Estimates from a network trained on simulations for known or invented materials

Calculations on Mn2NbO3(PO4) (Cm) with ML-r²SCAN+U shifted to the HSE06 gap yield an ideal PCE at 0.5 μm absorber thickness (direct transitions only) of 0.1 %.